Estimates, from a fitted model

For each compound: ML-estimated phonon thermal conductivity [W/(m K)]; ML-estimated formation enthalpy [eV/atom]
SnMnTa, 4.93, -0.09
Pb0.92Sn0.08S (space group Pnma), 0.86, -0.49
Be2EuSb2, 6.6, -0.50
ZnGeSb$_2$, 7.3, -0.08
MgTiTe$_2$As$_2$ (space group F-43m, cubic), 2.14, -0.72
RhSnTa, 11.3, -0.51
KAlSe2, 1.44, -1.35
Ba$_{0.8}$Ca$_{0.2}$NiGe, 1.75, -0.54
NiPrSb, 3.30, -0.94
Sr$_2$Lu$_{0.92}$Sc$_{0.08}$ReO$_6$, 3.23, -2.94
Ag3GeP7, 1.74, -0.09
DyLu$_6$Sn$_6$, 2.56, -0.75
CuIn$_{0.9}$Al$_{0.1}$Te$_2$, 3.83, -0.35
Sc0.356Fe4Ni0.534Sb12.02, 1.56, -0.13
CdSnSb2, 2.74, -0.05
AgPO$_2$, 1.46, -1.51
CuSbTeO, 1.26, -0.61
AgSe2S4 (space group P2/m), 1.06, -0.02
K12Na4CaSb8, 0.450, -0.59
Te$_2$Sn$_4$Ir$_3$, 4.35, -0.46
ScAuFe, 5.7, -0.48
MgAlPO (space group R3m), 16.2, -1.92
Cu$_{1.39}$Au$_{0.06}$Mn$_{0.58}$As$_{0.97}$, 1.33, -0.12
FeCsAs, 2.35, -0.40